Rough figures, taken from calculations and perturbed at random

monoclinic HfO2 (P21/c), nearest-neighbor pair of calcium at a hafnium site and calcium on the hafnium site
functional: approximate HSE06
remark: the host may rearrange around Ca_Hf–Ca_Hf(-2); the host may rearrange around Ca_Hf(0)
pair binding energy at total charge -2: 0.98 eV

Hf0.5Zr0.5O2 in hafnia's polar orthorhombic form, with Hf and Zr in alternate (001) planes, nearest-neighbour configuration of the Mg-on-Hf substitution and substitutional Ti on the Hf site
functional: approximate HSE06
defect-pair binding energy for Mg_Hf(-2) + Ti_Hf(0) → Mg_Hf–Ti_Hf(-2): 0.12 eV